F-43m AgI(100) on R-3m NaYS2(10-14) / ML-r2SCAN+rVV10 with HSE06 band edges / valence offset (film less substrate): 0.83 eV
P4bm Ba2TiSi2O8(100) on F-43m CdTe(110) / ML-r2SCAN+rVV10 with HSE06 band edges / valence offset (film less substrate): -3.30 eV
Fm-3m CaSe(100) on Pnma SrV2O6(001) / ML-r2SCAN+rVV10 with HSE06 band edges / valence offset (film less substrate): 3.10 eV
tetragonal Zn₃P₂ (100) on a hexagonal WSe₂ (0001) substrate / ML-r2SCAN+rVV10 with HSE06 band edges / valence offset (film less substrate): 0.44 eV
rhombohedral NaTmS₂ (0001) on a tetragonal CuGaS₂ (101) substrate / ML-r2SCAN+rVV10 with HSE06 band edges (remark: 4f levels left out) / valence offset (film less substrate): 1.17 eV
rhombohedral LaSb₅O₁₂ (101̄4) on a tetragonal ScVO₄ (101) substrate / ML-r2SCAN+rVV10 with HSE06 band edges / valence offset (film less substrate): 0.22 eV
rhombohedral RbTbS₂ (101̄4) on a tetragonal TeO₂ (101) substrate / ML-r2SCAN+rVV10 with HSE06 band edges (remark: 4f levels left out) / valence offset (film less substrate): 1.46 eV
trigonal La₂O₃ (0001) on a hexagonal AgAlO₂ (101̄0) substrate / ML-r2SCAN+rVV10 with HSE06 band edges / valence offset (film less substrate): -0.23 eV
P-43m Cu3TaS4(110) on P21/c Ca3WO6(10-1) / ML-r2SCAN+rVV10 with HSE06 band edges / valence offset (film less substrate): 2.10 eV
4H SiC (101̄0) on a cubic Rb₂S (110) substrate / ML-r2SCAN+rVV10 with HSE06 band edges / valence offset (film less substrate): 0.59 eV
P63/mmc LiNbO2(0001) on Fm-3m KCl(110), fit 2 / ML-r2SCAN+rVV10 with HSE06 band edges / valence offset (film less substrate): 4.58 eV
rhombohedral CaSnO₃ (101̄4) on a cubic ScAuSn (100) substrate / ML-r2SCAN+rVV10 with HSE06 band edges / valence offset (film less substrate): -4.22 eV
hexagonal ZnO (101̄0) on an orthorhombic ScAlN₂ (010) [wurtzite (10-10)] substrate / ML-r2SCAN+rVV10 with HSE06 band edges / valence offset (film less substrate): -0.86 eV
P61 In2Se3(10-10) on P4mm BaTiO3(110) / ML-r2SCAN+rVV10 with HSE06 band edges / valence offset (film less substrate): 1.81 eV
Fm-3m K2PtCl6(110) on I4/mmm Sr4P2O(001) / ML-r2SCAN+rVV10 with HSE06 band edges / valence offset (film less substrate): -2.06 eV
Pna21 BeSiN2(010) on R-3m SrZrN2(10-14) / ML-r2SCAN+rVV10 with HSE06 band edges / valence offset (film less substrate): -1.27 eV
cubic KH (100) on a hexagonal BN (0001) substrate / ML-r2SCAN+rVV10 with HSE06 band edges / valence offset (film less substrate): 2.32 eV
cubic ZnAl₂O₄ (100) on a TiO₂ (100) [P4₂/mnm] substrate / ML-r2SCAN+rVV10 with HSE06 band edges / valence offset (film less substrate): -0.75 eV
rhombohedral LaAlO₃ (112̄0) on a hexagonal AlN (101̄0) substrate, lattice match 3 / ML-r2SCAN+rVV10 with HSE06 band edges / valence offset (film less substrate): -1.51 eV
Imma Zn2SnO4(101) [spinel (111)] on P-3m1 Cs2PtC2(10-10) / ML-r2SCAN+rVV10 with HSE06 band edges / valence offset (film less substrate): -2.02 eV
cubic CrN (100) on a trigonal SnSe₂ (0001) substrate / ML-r2SCAN+rVV10 with HSE06 band edges / valence offset (film less substrate): 0.23 eV
Fm-3m RbF(100) on P21/c As2Se3(010) / ML-r2SCAN+rVV10 with HSE06 band edges / valence offset (film less substrate): -2.24 eV
cubic ThO₂ (110) on a cubic Si (110) substrate, lattice match 2 / ML-r2SCAN+rVV10 with HSE06 band edges / valence offset (film less substrate): -3.83 eV
tetragonal CdSiAs₂ (101) on a trigonal Ba₃MgNb₂O₉ (101̄2) substrate / ML-r2SCAN+rVV10 with HSE06 band edges / valence offset (film less substrate): 2.91 eV